Machine-learning estimates, not calculations

formula; symmetry; system; functional; result
2H-tungsten diselenide; No. 194; phosphorus–phosphorus defect pair (P_W–P_Se); ML-predicted HSE06; binding energy Eb for neutral defects (positive means attraction) 0.82 eV
β-Ga2O3; C2/m; K on Ga's site next to interstitial Co; ML-HSE06; binding energy Eb for K_Ga (q = -1) + Co_i (q = +2) -> (K_Ga–Co_i) (q = +1) (positive means attraction) 1.39 eV
monoclinic HfO2; P21/c; Ag on Hf's site next to Mg on Hf's site; estimated HSE06; binding energy Eb for neutral defects (positive means attraction) 0.99 eV
monoclinic ordered Hf0.5Zr0.5O2; No. 7; sulfur–calcium defect pair (S_O–Ca_Zr), chemically ordered alloy; ML-predicted HSE06; binding energy Eb for Ca_Zr (q = -2) + S_O (q = +4) -> (Ca_Zr–S_O) (q = +2) (positive means attraction) 2.1 eV
zincblende gallium(III) arsenide; No. 216; tungsten–boron defect pair (W_Ga–B_Ga); ML-estimated HSE06; binding energy Eb for B_Ga (q = 0) + W_Ga (q = +1) -> (B_Ga–W_Ga) (q = +1) (positive means attraction) 0.05 eV
α-Al2O3; R-3c; interstitial Be next to interstitial N; estimated HSE06; binding energy Eb for Be_i (q = +2) + N_i (q = 0) -> (Be_i–N_i) (q = +2) (positive means attraction) 0.62 eV
HfSiO4; I41/amd; Ga on Hf's site next to a vacancy of O; estimated HSE06; binding energy Eb for Ga_Hf (q = -1) + Vac_O (q = +2) -> (Ga_Hf–Vac_O) (q = +1) (positive means attraction) 1.62 eV
zincblende Si0.5Ge0.5; -; sodium–scandium defect pair (Na_i–Sc_Ge), chemically ordered alloy; ML-HSE06; binding energy Eb for Fermi energy at the valence band edge (positive means attraction) 0.57 eV
monoclinic IGZO; No. 10; zinc–lanthanum defect pair (Zn_Ga–La_Zn), chemically ordered alloy; surrogate HSE06; binding energy Eb for La_Zn (q = +1) + Zn_Ga (q = -1) -> (La_Zn–Zn_Ga) (q = 0) (positive means attraction) 0.45 eV
sphalerite zinc telluride; -; beryllium–beryllium defect pair (Be_i–Be_i); ML-estimated HSE06; binding energy Eb for Fermi energy at the valence band edge (positive means attraction) -1.34 eV
4H-silicon carbide; No. 186; sodium–fluorine defect pair (Na_Si–F_C); estimated HSE06; binding energy Eb for F_C (q = +1) + Na_Si (q = -3) -> (F_C–Na_Si) (q = -2) (positive means attraction) 3.86 eV
hexagonal La2O3; P-3m1; Ta on La's site next to interstitial O; ML-estimated HSE06; binding energy Eb for Ta_La (q = +2) + O_i (q = +1) -> (Ta_La–O_i) (q = +3) (positive means attraction) 0.11 eV